* triclinic Ca1 S21 Se13 W10(001) surface (space group P1, triclinic): ML-r2SCAN+rVV10 ionization potential 5.3 eV
* tetragonal ordered In0.2Al0.8Sb(120) surface (space group I-4, tetragonal): ML-r2SCAN+rVV10 ionization potential 5.1 eV
* orthorhombic germanium(II) selenide (GeSe) (space group Pnma, orthorhombic), (111) face: ML-r2SCAN+rVV10 ionization potential 5.1 eV
* monoclinic O4 Th1 Ti1(011) surface (space group P21/c, monoclinic): ML-r2SCAN ionization potential 7.1 eV
* tetragonal potassium tetrafluorochlorate(III) (KClF4) (space group I4/mcm, tetragonal), (100) face: ML-r2SCAN+rVV10 ionization potential 7.8 eV
* SrSc2SiO6 (space group Cmc21), (001) surface: ML-r2SCAN ionization potential 5.2 eV
* trigonal lutetium oxysulphide (Lu2O2S) (space group P-3m1, trigonal), (01-11) face: ML-r2SCAN ionization potential 5.4 eV
* triclinic Br1 Cl2 H9 Mg6(10-1) surface (space group P-1, triclinic): ML-r2SCAN+rVV10 ionization potential 6.0 eV